ML estimates for materials that may not exist.

With ML-r2SCAN+rVV10 with HSE06 band edges, we obtain for P63/mmc BN(0001) on I-42d AgAlTe2(101), fit 2 a valence-band offset (film minus the substrate) of -1.47 eV.
Calculations on a SiSe2(010) [Ibam]/C(100) [Fd-3m] heterostructure with ML-r2SCAN+rVV10 with HSE06 band edges yield a valence-band offset (film minus the substrate) of -0.18 eV.
Calculations on a ThOTe(001) [P4/nmm]/PbS(100) [Fm-3m] heterostructure with ML-r2SCAN+rVV10 with HSE06 band edges yield a valence-band offset (film minus the substrate) of -0.86 eV.
Calculations on I-42d CuGaTe2(110) on I-42m Cu2CdSnS4(001) with ML-r2SCAN+rVV10 with HSE06 band edges yield a valence-band offset (film minus the substrate) of 0.34 eV.